Values estimated by a neural network for real and hypothetical materials.

Within ML-r2SCAN meta-GGA, Au4Al in P2_13 is found to have a vibrational free energy (200 K) of -22.7 meV/atom.

Hg2ZnTe3 in Cc was studied in ML-r2SCANh, where its volume equals 33.0 Å³/atom.

amorphous Zr59Ba41 oxide was studied in ML-r2SCAN+rVV10 (remark: a learned potential made the glass), where its mean coordination of the cations equals 6.37.

Cs4UBr7 in C2/m was studied in ML-r2SCAN+U+rVV10 and HSE06, where its birefringence equals 0.024.

Within ML-r2SCAN+rVV10 shifted to the HSE06 gap, SrHgS2 in Pnnm is found to have a direct absorption at 589 nm of 0.0 per μm.

Within ML-r2SCAN+rVV10, amorphous La54Sc34Hf12 oxide (remark: a learned potential made the glass) is found to have a mean coordination of the cations of 6.32.

Ni2OsSi in P4/mmm was studied in ML-r2SCAN meta-GGA, where its colour CIELAB (L*) equals 81.0.

C15H14N4O in P2_1 was studied in ML-r2SCAN meta-GGA, where its vibrational free energy (50 K) equals 208.4 meV/atom.

Within ML-r2SCAN meta-GGA, CsAlF4 in Cmcm is found to have an estimated least direct gap slope with log volume of -6.24 eV.

Within ML-r2SCAN meta-GGA, Y5FeNi in Cc is found to have a Poisson ratio of 0.320.

Within ML-r2SCAN+rVV10, Ca4Bi2O (001) grown on TbN (100) is found to have an interface dipole of 0.72 eV.

Mg5ZrSc4Au in I4/mmm was studied in ML-r2SCAN meta-GGA, where its unscreened plasma energy of free electrons equals 2.84 eV.

Within ML-r2SCAN, against HSE06's band edges, a Ge atom occupying an O lattice site in NiZrO3 in Pbam is found to have a defect's deepest level, from the nearer band edge of 1.98 eV.

Y3Ni2In in P4/mmm was studied in ML-r2SCAN meta-GGA, where its permittivity at 633 nm (ε2) equals 12.7.

ordered Zn2Ga0.5Al0.5 in P-3 was studied in ML-r2SCAN meta-GGA, where its reflectance (dip in reflectance) equals 80.3 %.

Within ML-r2SCAN+rVV10, Pm2TlIn2Te7 in R-3m is found to have a unscreened plasma energy of free electrons of 1.90 eV.